These calculated values have been blurred a little, so none is exact

formula  space group  system  theory  remark  result
bulk 2H-WS2  -  first-neighbour pair formed by the Ta-on-W substitution and a single C atom replacing S  approximate HSE06  -  stabilization energy of the pair in C_S(-1) + Ta_W(-1) → C_S–Ta_W(-2) -0.83 eV
crystalline InGaZnO4, with Ga and Zn ordered in rows  -  Hf on In's site next to a vacancy of Zn  approximate HSE06  the host may rearrange around Hf_In–v_Zn(+1)  transition level above valence band (+1/-1) 1.04 eV
α-quartz SiO2  P3221  nearest-neighbor pair of an extra, interstitial potassium atom and a Zr_Si substitution  approximate HSE06  -  complex binding energy with E_F at mid-gap 0.28 eV
silicon  -  Se on Si's site next to Te on Si's site  approximate HSE06  -  +2/+1 thermodynamic level below the CBM 1.01 eV
antiferrodistortive SrTiO3  -  Sr vacancy  approximate HSE06  sensitive to the host's soft mode; the perfect host can distort, which the reference lacks; the host may rearrange around v_Sr(0)  thermodynamic 0/-2 level above the valence band 0.56 eV
beta-Ga2O3  C2/m  Al_Ga substitutional defect and a vacant Ga site on neighbouring sites  approximate HSE06  Al_Ga–v_Ga(+1) can rearrange into a lower defect; Al_Ga–v_Ga can rearrange into a lower defect  +1/0 ionization level above the VBM 0.93 eV
HfO2  P21/c  migration of interstitial N, monoclinic, charge +3  approximate HSE06  -  migration barrier (within the (1 0 0) plane) 1.27 eV
wurtzite GaN  P63mc  P substituting for N and H at an interstitial site side by side  approximate HSE06  -  binding energy associated with P_N(0) + H_i(+1) → P_N–H_i(+1) 0.08 eV
alpha-SnO  -  In atom occupying a Sn site next to a vacancy on the Sn site  approximate HSE06  -  binding energy (positive if they attract) (between neutral defects) 0.4 eV
wurtzite ZnO  -  Cl in place of one O atom paired with the Zn vacancy  approximate HSE06  -  binding energy (positive if they attract) (Cl_O(+1) + v_Zn(0) → Cl_O–v_Zn(+1)) 1.18 eV
NiSi  Pnma  Au hopping via vacancies, orthorhombic, on Ni's site, paired with a vacancy of Ni  approximate r2SCAN  -  migration barrier (along [0 1 0]) 2.61 eV
bulk 2H-WSe2  -  Nb on W's site next to a vacancy of W  approximate HSE06  -  neutral binding energy 0.52 eV
ZrSiO4  I41/amd  N on O's site next to a vacancy of O  approximate HSE06  -  association energy for N_O(+1) + v_O(+2) → N_O–v_O(+3) 0.2 eV
Hf0.5Zr0.5O2 in hafnia's polar orthorhombic form, with Hf and Zr in alternate (001) planes  -  C at an O site next to Y on the Hf site  approximate HSE06  -  charge-conserving binding energy for C_O(-2) + Y_Hf(-1) → C_O–Y_Hf(-3) -0.83 eV
anatase TiO2  -  Ti-site In with an adjacent Ti vacancy carrying total charge -5  approximate r2SCAN  The guest and the vacancy have formal charges of one sign, so they may repel, and be kept together only by the definition  rate-limiting migration barrier (along [0 1 0]) 2.18 eV
zinc-blende ZnTe  -  P on Te's site next to interstitial H  approximate HSE06  -  defect-pair binding energy for P_Te(-1) + H_i(-1) → P_Te–H_i(-2) -0.23 eV
C  Fd-3m  nearest-neighbor pair of germanium substituting for carbon and germanium on the carbon site  approximate HSE06  -  binding energy with the Fermi level at the conduction band's bottom -2.57 eV
θ-Al2O3  C2/m  complex of an extra H atom between lattice sites and interstitial H at nearest-neighbour separation  approximate HSE06  -  charge-conserving binding energy for H_i(-1) + H_i(-1) → H_i–H_i(-2) -0.1 eV
h-BN  P63/mmc  Be substituting for B immediately neighbouring the Be-on-B substitution  approximate HSE06  -  transition level above valence band (+1/0) 0.41 eV
GeO2  P42/mnm  Ar interstitial carrying total charge 0, rutile  approximate r2SCAN  -  migration energy (along [0 0 1]) 0.53 eV
bixbyite In2O3  Ia-3  one N atom in place of a host O atom directly beside interstitial F  approximate HSE06  N_O–F_i(+1) can rearrange into a lower defect; the host may rearrange around N_O–F_i(+1); N_O–F_i can rearrange into a lower defect; F_i can rearrange into a lower defect  binding energy with the Fermi level at mid-gap 1.1 eV
bulk 2H-MoS2  -  N atom occupying a S site paired with Ta replacing a Mo atom  approximate HSE06  -  (-1/-2) level measured from the valence band maximum 0.29 eV
wurtzite AlN  -  Mg_Al-V_Al pair  approximate HSE06  Mg_Al–v_Al(-4) may not be converged; Mg_Al–v_Al can rearrange into a lower defect  ε(-3/-4) referenced to the valence band edge 3.84 eV
zinc-blende GaP  F-43m  nearest-neighbor pair of a H atom at an interstitial site and O at a P site  approximate HSE06  -  +2/0 level, VBM-referenced 1.08 eV
4H-SiC  -  C_i defect adjacent to the Ge-on-Si substitution  approximate HSE06  -  energy gain upon Ge_Si(0) + C_i(-2) → Ge_Si–C_i(-2) -0.3 eV
zinc-blende SiGe  -  B_Ge substitution beside As in place of one Si atom, an ordered alloy  approximate HSE06  -  pair binding energy (As_Si(+1) + B_Ge(-1) → As_Si–B_Ge(0)) 0.14 eV
β-Si3N4  -  N monovacancy immediately neighbouring one Ge atom in place of a host Si atom  approximate HSE06  -  transition level above valence band (+3/+1) -0.08 eV
rock-salt MgO  -  substitutional In on the Mg sublattice diffusing with a Mg vacancy carrying total charge -1  approximate HSE06  -  activation energy for migration (in all three dimensions) 2.69 eV
rhombohedral LaAlO3  -  O monovacancy as a nearest neighbour of a single Al vacancy  approximate HSE06  -  -1/-2 level, VBM-referenced 4.25 eV
germanium  -  Ga_Ge-H_i pair  approximate HSE06  -  neutral binding energy 1.65 eV
CaF2  Fm-3m  interstitial Pt with charge 0, fluorite-type  approximate r2SCAN  -  diffusion barrier (in all three dimensions) 1.08 eV
zinc-blende GaAs  F-43m  vacancy left by a missing Ga atom paired with O substituting for As at nearest-neighbour distance  approximate HSE06  v_Ga can rearrange into a lower defect  binding energy (positive if they attract) (O_As(+1) + v_Ga(-3) → O_As–v_Ga(-2)) 2.14 eV